Estimates for ideal, clean interfaces

ML-predicted r2SCAN+rVV10 gives the BaSnO3(110) (Pm-3m)/Gd2Ti2O7(110) (Fd-3m) interface a work of separation of 1.64 J/m^2.
ML-predicted r2SCAN+rVV10 gives Pnma MoGe2(100) on Pbam Y4C5(010) a work of separation of 2.21 J/m^2.
ML-predicted r2SCAN+rVV10 gives Fd-3m LuIr2(111) on Pm-3m HoTl(111) a work of separation of 4.07 J/m^2.
ML-predicted r2SCAN+rVV10 predicts that CuPd(110) on TiC(110) (rock salt structure) (remark: this method has passed no lab check, and failed one on pairs that react) has a work of separation of 3.8 J/m^2.
ML-predicted r2SCAN+rVV10 gives the V8N(110) (P42/mnm)/Pb(111) (Fm-3m) interface a work of separation of 2.63 J/m^2.
ML-predicted r2SCAN+rVV10 predicts that the ZrB12(100) (Fm-3m)/LaAlO3(01-12) (R-3c) interface (remark: this method failed a lab check: work of separation) has a work of separation of 2.36 J/m^2.
ML-predicted r2SCAN+rVV10 gives the Ag2ZnSiS4(010) (Pc)/Ag3AsS4(010) (Pmn21) interface a work of separation of 0.71 J/m^2.
ML-predicted r2SCAN+rVV10 predicts that I4/mcm Ir3Si(001) on Fm-3m ScS(100) has a work of separation of 3.16 J/m^2.
ML-predicted r2SCAN+rVV10 gives the PaAs2(001) (P4/nmm)/Cr3C2(001) (Pnma) interface a work of separation of 3.19 J/m^2.
ML-predicted r2SCAN+rVV10 gives the Cu2SnTe3(101) (Imm2)/TiSi2(001) (Fddd) interface a work of separation of 1.6 J/m^2.
ML-predicted r2SCAN+rVV10 predicts that the V2AlC(0001) (P63/mmc)/YN(100) (Fm-3m) interface (remark: this method failed a lab check: work of separation) has a work of separation of 2.1 J/m^2.
ML-predicted r2SCAN+rVV10 predicts that P-62m CaAgAs(0001) on P-3m1 Ac2O3(0001) has a work of separation of 0.72 J/m^2.